Surrogate-model predictions

{"compound": "Pt3Si (11-1)/SnO2 (100) interface", "method": "surrogate r²SCAN+rVV10", "remark": "this method failed a lab check: work of separation", "W_sep [J/m2]": 1.9}
{"compound": "NiAl (110) in contact with ZnWO4 (010) (wolframite type)", "method": "surrogate r²SCAN+rVV10", "remark": "this method failed a lab check: a work of adhesion's change between two substrates", "W_sep [J/m2]": 1.05}
{"compound": "TaTe4 (100)/LuTaO4 (11-1) interface", "method": "surrogate r²SCAN+rVV10", "remark": "this method failed a lab check: work of separation", "W_sep [J/m2]": 0.35}
{"compound": "DyH2 (111)/TaS2 (0001) interface", "method": "surrogate r²SCAN+rVV10", "W_sep [J/m2]": 2}
{"compound": "Ag (111)/ZnO (11-20) interface", "method": "surrogate r²SCAN+rVV10", "remark": "this method failed a lab check: work of separation", "W_sep [J/m2]": 1.12}
{"compound": "cubic PbTiO3 (100)/Ca3Ti2O7 (100) interface", "method": "surrogate r²SCAN+rVV10", "W_sep [J/m2]": 2.85}
{"compound": "P-62m TaN(10-11) on Im-3m Nb(100)", "method": "surrogate r²SCAN+rVV10", "W_sep [J/m2]": 3.74}
{"compound": "Ti5Se4 (100)/SrAg5 (11-21) interface", "method": "surrogate r²SCAN+rVV10", "W_sep [J/m2]": 1.03}
{"compound": "CrSb (10-10)/La2BiO2 (103) interface", "method": "surrogate r²SCAN+rVV10", "W_sep [J/m2]": 0.77}
{"compound": "CaS (100)/Pr2O2S (01-11) interface", "method": "surrogate r²SCAN+rVV10", "W_sep [J/m2]": 0.83}
{"compound": "V2AlC (0001)/XeIF7 (001) interface", "method": "surrogate r²SCAN+rVV10", "remark": "this method failed a lab check: work of separation", "W_sep [J/m2]": 3.92}
{"compound": "Ti2GaN (0001)/SiC (111)B (F-43m) interface", "method": "surrogate r²SCAN+rVV10", "remark": "this method failed a lab check: work of separation", "W_sep [J/m2]": 6.27}